Values estimated by a neural network

- Ca3FeCdO5 in Cm, #8: ML-r²SCAN bulk modulus B_0 126 GPa
- LiSr3GaAs2Se2 in P2/m, #10, neutral Va_{Se} center, Se-rich: ML-r²SCAN formation energy E_f 5.12 eV
- CrSb5Au3O8 in P1: ML-r2SCAN+rVV10 estimated E_g 0.18 eV
- ZrHf2N4 in Pnnm, #58: ML-BEEF-vdW estimated E_g 0.27 eV
- ZrOS in P213: ML-r²SCAN shear modulus μ 61 GPa
- SmTaO4 in P2/c, (010) surface: an ML model of the study of adsorption in HSE06 (starting from r2SCAN's structures) E_ads of OH (HSE06) 2.22 eV
- Gd2O3 (1 1 -1) surface in P21/m, #11, from the bulk band edges: ML-HSE valence band maximum below the vacuum level 6.64 eV
- AuGa in Cmmm, #65: ML-r2SCAN, from the Fermi surface ⟨ω_p⟩ 7.52 eV
- MgBPO5 in P21/c, #14, neutral Va_{O} center, O-rich: ML-r²SCAN formation energy E_f 4.99 eV
- Tb3Mo4Si4 in Immm, (121) surface: an ML model of the study of adsorption in HSE06+D4 (starting from r2SCAN's structures) CH3 adsorption energy (HSE06+D4) -0.36 eV
- amorphous In29As26Te45 (at.%): ML-r2SCAN+rVV10 (remark: a learned potential made the glass) volumetric mass density 5.65 g cm⁻³
- Na2LiLaN2 in P-1, (10-1) surface: ML-GGA-PBEsol valence band maximum below the vacuum level 2.12 eV
- amorphous Sr58Sn28Ta14 oxide: ML-r2SCAN+rVV10 (remark: a learned potential made the glass) volumetric mass density 5.58 g cm⁻³
- tetragonal ZnCN2(110) on tetragonal Ba2HfS4(001): ML-r2SCAN+rVV10 with HSE06 band edges valence band offset of ZnCN2 with respect to Ba2HfS4 -0.93 eV
- Sn-terminated SrSnO3(010) with a Cu(111) overlayer: ML-r2SCAN+rVV10 with HSE06 band edges Φ_Bn 1.02 eV
- Bi3SbS6 (0 1 1) surface in P21/m, #11, from the bulk band edges: ML-HSE valence band maximum below the vacuum level 6.02 eV
- Ca3Ga6SiO14 in Pmmm, #47: ML-r²SCAN heat of formation -2.52 eV atom⁻¹
- fluorine in rhodium at 400 K: ML-r²SCAN grain boundary segregation free energy -1.45 eV
- SrYMg2 (1 1 2) surface in P4/mmm, #123: ML-r²SCAN surface energy σ 0.74 J/m^2
- GdVS2(SeS3)2 in P21/m, #11: ML-r²SCAN heat of formation -0.73 eV atom⁻¹
- InxGa1−xN (x = 0.25)–In0.125Al0.5625Ga0.3125N heterointerface grown on GaN(0001): ML-HSE06+SOC (remark: this method failed a lab check) valence band offset of In0.25Ga0.75N with respect to In0.125Al0.5625Ga0.3125N 0.50 eV
- Ba2LaPaS6 in P21/c, #14: ML-r2SCAN+rVV10 bulk modulus B_0 59 GPa
- Mg2Ta2O7/Si: ML-r2SCAN with hybrid band edges (remark: a learned potential made the glass; this method failed a lab check) electron barrier height 1.18 eV
- HfB21Ir3Ru7 in I4/mmm: ML-r²SCAN bulk modulus B_0 305 GPa